orthorhombic BiTaO4 (Pnna, orthorhombic), tungsten atom occupying a tantalum lattice site / ML-r2SCAN with HSE06 band edges (remark: further charges may be stable) / (0/+) CTL above the VBM 3.54 eV